Properties predicted by machine learning for materials that may not exist.

[an ML model of a dielectric-dependent hybrid+SOC] Pb0.5Ca0.5SnO3/PbTiO3 on NdGaO3(001) (remark: this method failed a lab check): electron barrier from the first layer into the second = -0.87 eV
[an ML model of a dielectric-dependent hybrid+SOC] β-Al0.75In0.25GaO3/β-Al0.5In0.25Ga1.25O3 on β-Al0.5In0.25Ga1.25O3(001) (remark: this method failed a lab check): electron barrier from the first layer into the second = -0.24 eV
[an ML model of a dielectric-dependent hybrid+SOC] β-Al0.5In0.25Ga1.25O3/β-Al0.5Ga1.5O3 on β-Al0.25Ga1.75O3(010) (remark: this method failed a lab check): electron barrier from the first layer into the second = 0.28 eV
[an ML model of a dielectric-dependent hybrid+SOC] β-Al0.75In0.5Ga0.75O3/β-AlGa0.5In0.5O3 on β-Al0.5Ga1.5O3(010) (remark: this method failed a lab check): electron barrier from the first layer into the second = 0.08 eV
[an ML model of a dielectric-dependent hybrid+SOC] Sr0.5Pb0.5Hf0.75Sn0.25O3/BiScO3 on PbSnO3(001) (remark: this method failed a lab check): electron barrier from the first layer into the second = -0.84 eV
[an ML model of a dielectric-dependent hybrid+SOC] β-In0.25Al0.75GaO3/β-Al1.25In0.25Ga0.5O3 on β-Al0.75Ga1.25O3(−201) (remark: this method failed a lab check): electron barrier from the first layer into the second = 0.26 eV
[an ML model of a dielectric-dependent hybrid+SOC] YLuO3/Pb0.5Sr0.5ZrO3 on YIn0.75Lu0.25O3(001) (remark: this method failed a lab check): electron barrier from the first layer into the second = -1.82 eV
[an ML model of a dielectric-dependent hybrid+SOC] Ag0.5K0.5SbO3/LaSc0.5Al0.5O3 on SrTiO3(001) (remark: this method failed a lab check): electron barrier from the first layer into the second = 3.95 eV
[an ML model of a dielectric-dependent hybrid+SOC] AgTa0.5Nb0.5O3/LaAlO3 on KTaO3(001) (remark: this method failed a lab check): electron barrier from the first layer into the second = 1.92 eV
[an ML model of a dielectric-dependent hybrid+SOC] CaZrO3/BaSnO3 on Sr0.5Pb0.5Hf0.5Sn0.5O3(001) (remark: this method failed a lab check): electron barrier from the first layer into the second = -3.04 eV
[an ML model of a dielectric-dependent hybrid+SOC] β-Al0.25In0.5Ga1.25O3/β-AlGaO3 on β-AlIn0.5Ga0.5O3(001) (remark: this method failed a lab check): electron barrier from the first layer into the second = 0.98 eV
[an ML model of a dielectric-dependent hybrid+SOC] PbHfO3/KTaO3 on KTa0.75Nb0.25O3(001) (remark: this method failed a lab check): electron barrier from the first layer into the second = -0.16 eV
[an ML model of a dielectric-dependent hybrid+SOC] β-Al1.25Ga0.75O3/β-Al1.5Ga0.5O3 on β-Ga2O3(001) (remark: this method failed a lab check): electron barrier from the first layer into the second = 0.16 eV
[an ML model of a dielectric-dependent hybrid+SOC] SrTi0.75Sn0.25O3/KNbO3 on KTa0.5Sb0.5O3(001) (remark: this method failed a lab check): electron barrier from the first layer into the second = -0.78 eV
[an ML model of a dielectric-dependent hybrid+SOC] β-AlGaO3/β-Ga2O3 on β-Al0.75In0.25GaO3(−201) (remark: this method failed a lab check): electron barrier from the first layer into the second = -0.82 eV
[an ML model of a dielectric-dependent hybrid+SOC] AgNbO3/LaGaO3 on BaTi0.75Ge0.25O3(001) (remark: this method failed a lab check): electron barrier from the first layer into the second = 2.45 eV